All values below are estimates from a machine-learned model of what the named method would give, not calculations or measurements. Some random noise has been added.

We report the estimated r2SCAN dopant segregation energy for an extra Ni atom between lattice sites at the interface of Hf5Ge3 on Si(111) (remark: an idealized interface) as -1.11 eV.
Method: estimated HSE06; property: binding energy; structure: the H-on-O substitution directly beside substitutional N on the O site in bixbyite Y2O3 (remark: all defects neutral); value: about 0.65 eV.
The predicted pair dissociation energy (energy needed to split the neutral pair into isolated neutral defects) for Sc at an interstitial site immediately neighbouring Cr occupying one Ge site in SiGe, using estimated HSE06, is about 2.3 eV.
Property: dopant segregation energy (positive if the dopant prefers the semiconductor interior to every interface site); system: the Pt interstitial at the interface that SiGe(110) forms with Pt (fcc) (remark: an idealized interface); estimated r2SCAN value: about -2.0 eV.
If estimated HSE06 is used for the nearest-neighbour pair of a single Mo atom replacing Si and substitutional Cr in Si (Fd-3m) (remark: all defects neutral), the resulting pairwise binding energy is 1.5 eV.
Estimated HSE06 | the As_Mo substitutional defect next to P substituting for Mo in monolayer MoS2 | binding energy (neutral pair relative to its separate neutral parts, positive if bound) | about 1.2 eV
Within estimated r2SCAN, the relaxed work of separation (impurity left on the energetically preferred surface) for quartz-type SiO2(0001) covered first with 8.1e14 atoms/cm² of Cl and then with Co(0001) (remark: not checked against measurements) comes to 0.09 J/m2.
